At the ML-r²SCAN with HSE06 band edges level, TaNi3 on an AlGaSb2(001) substrate (remark: this method failed a lab check) shows an electron Schottky barrier of 0.54 eV.
At the ML-r²SCAN+rVV10 level, melt-quenched amorphous S6Sb67Si27 (remark: a learned potential made the glass) shows a formation energy of 0.13 eV/atom.
According to ML-r²SCAN+rVV10 with HSE06 band edges, LaGdN2(100) (Pmc21) [wurtzite (11-20)] covered by Ti2AlN(0001) (remark: this method failed a lab check; 4f levels left out) has an electron Schottky barrier of 0.17 eV.
At the ML-r2SCAN meta-GGA level, BaPt5Si12 (space group C2/m) shows a bulk modulus B of 139 GPa.
According to ML-r2SCAN meta-GGA, La2ScInAs (space group P4/mmm) has a modulus of elasticity in shear of 34.2 GPa.
According to ML-HSE06 hybrid DFT, Al substituting for Be (Al_{Be}) in BeSnP2 (space group I-42d) (remark: further charges may be stable) has a (+1/0) thermodynamic transition level above the valence band edge of 1.61 eV.
At the ML-r²SCAN+rVV10 level, the LaScO3(010)–Ga(010) interface (remark: this method failed a lab check) shows a work of interfacial separation per unit area of 1.34 J m-2.
At the ML-r2SCAN meta-GGA level, amorphous Hf90P10 oxide (remark: a learned potential made the glass) shows a static dielectric constant of 16.8.
At the ML-r2SCAN meta-GGA level, amorphous In74Ge22Ta4 oxide (remark: a learned potential made the glass) shows a static dielectric constant of 14.9.
At the ML-HSE06+SOC level, the Hg0.6875Zn0.3125Se0.0625Te0.9375/CdMgTe (75% Cd) interface, strained to InSb (110) (remark: this method failed a lab check) shows a band offset CBM(Cd0.75Mg0.25Te) − CBM(Hg0.6875Zn0.3125Se0.0625Te0.9375) of 1.10 eV.
At the ML-r2SCAN meta-GGA level, the (211) surface of Cu5AuZn2 (space group Pbam) shows a work function φ of 4.70 eV.
At the ML-r2SCAN meta-GGA level, a-Al41Fe49Zr10 (remark: a learned potential made the glass) shows a dens. of 5.54 g/cm^3.